Machine-learning estimates, not calculations

crystal; symmetry; case; theory; remark; result
zinc-blende SiC; -; Au–Sb defect pair (Au_C–Sb_C); ML-predicted HSE06; -; binding energy (positive if they attract) (Fermi level at mid-gap) 0.5 eV
theta-Al2O3; -; Ga–Re defect pair (Ga_Al–Re_Al); estimated HSE06; shallow levels aren't counted; transition level above valence band (+2/+1) 2.31 eV
hafnium oxide HfO2; Pca21; La–W defect pair (La_Hf–W_Hf); estimated HSE06; shallow levels aren't counted; transition level below conduction band (+2/+1) 5.63 eV